Estimates from a network trained on simulations for real and hypothetical materials (not simulated directly).

Ru<sub>2</sub>NbGa (space group Pm-3m)
functional: ML-r²SCAN+rVV10
shear modulus: 128 GPa

Y<sub>2</sub>Sc<sub>2</sub>C (space group P-3m1)
functional: ML-DFT (r2SCAN)
resistivity at 300 K: 58 μΩ cm